{"compound": "Sc₁₁Sb₃O₂₄", "space_group": "P1, no. 1", "method": "ML-DFT-r2SCAN", "predicted gap slope with log volume [eV]": -4.37}
{"compound": "TaHfRhIr", "space_group": "Cmme", "method": "ML-DFT-r2SCAN", "predicted band gap with spin-orbit coupling [eV]": 0.00}